In place of calculations or measurements, all entries below give a machine-learned model's estimate of what the named method would yield. Some random noise has been added.

For a system consisting of an interface holding N at a dose of 6.7e14 cm^-2 between Al3Sc(111) and WSi-ended W5Si3(110) (W5Si3 structure) (remark: not checked against measurements), the ML-estimated r2SCAN relaxed adhesion energy (work per area to split the interface, minimized over which surface keeps the impurity) is 2.1 J/m².
For Sb(0001) on LaOBr(001) (matlockite structure) with a sheet density of 2.9e14 O atoms per cm² between them (remark: this method failed a lab check: a work of adhesion's change between two substrates), the work of separation after relaxation at the ML-estimated r2SCAN+rVV10 level of theory is 0.4 J/m².
The value we adopt for the ML-estimated r2SCAN+rVV10 impurity-modified work of separation of caesium chloride-type RuSi(110) coated with Sn(100), with a sheet density of 9.8e14 O atoms per cm² at the boundary (remark: this method has passed no lab check, and failed one on pairs that react) is 0.72 J/m2.
Property: work of adhesion (energy per area to part the interface into relaxed surfaces, leaving the impurity where the energy is lower); system: an interface holding O at an areal density of 4.7 nm^-2 between Cd(0001) and HfC(001) (rock salt structure) (remark: not checked against measurements); ML-estimated r2SCAN value: 1.0 J/m2.
Checked the ML-estimated r2SCAN+rVV10 relaxed work of separation for a layer of Ta(110) on a substrate of tetragonal zirconia-type HfO2(101) with 1/4 ML of S sandwiched between them (remark: this method failed a lab check: a work of adhesion's change between two substrates) and got 1.1 J/m².
With ML-estimated r2SCAN, the work of separation (relaxed separated slabs minus the joined interface, per unit area, with the impurity on its preferred side) for the interface between Au(111) and zircon-type YVO4(100) containing 3.4 atoms of N per square nanometre (remark: not checked against measurements) is 0.0 J/m².
The ML-estimated r2SCAN+rVV10 number for the work of separation (relaxed, with the impurity staying on whichever surface gives the lower energy) of the Rh(111)/Ti-ended Ti3SiC2(0001) (312 MAX structure) interface with 1.8e14 H atoms per square centimetre (remark: this method has passed no lab check, and failed one on pairs that react) is 5.64 J/m².
The ML-estimated r2SCAN relaxed work of separation for Ni(111) deposited over Cl at an areal density of 5.8 nm^-2 on Si3N4(0001) (α-silicon nitride structure) (remark: not checked against measurements) is 0.0 J/m2.
In ML-estimated r2SCAN, the work of separation (relaxed, with the impurity staying on whichever surface gives the lower energy) associated with Zr(0001) on FeB-type TiSi(110) with 3.4 F atoms per square nanometre between them (remark: not checked against measurements) is about 2.16 J/m2.
Note that the ML-estimated r2SCAN work of separation (relaxed separated slabs minus the joined interface, per unit area, with the impurity on its preferred side) for W(110) deposited over P at a dose of 4.6e14 cm^-2 on YAlO3(010) (orthorhombic perovskite structure) (remark: not checked against measurements) is about 1.21 J/m2.
